Machine-learning estimates, not calculations

* monoclinic HfO2 in P21/c, interstitial F next to interstitial Mn: ML-HSE06 association energy for (F(i)–Mn(i))^2- from F(i)^- + Mn(i)^- (positive means attraction) 0.14 eV
* monoclinic ZrO2 in P2_1/c, diffusion of the As(Zr)-V(Zr) complex, triply negative: ML-estimated r2SCAN migration barrier 3.42 eV